Predictions of a model fitted to DFT for possibly hypothetical materials (not simulated directly)

Crystal, Symmetry, Theory, Result
SrLaY2BiN, P4mm, ML-r2SCAN+rVV10, transverse sound speed 2.38 km/s
Ca-Rh-Sn-Ag compound Ca2Rh4SnAg3, P-4m2, ML-r2SCAN, absorption of a small sphere in water (400 to 700 nm) 20.9 μm²/μm³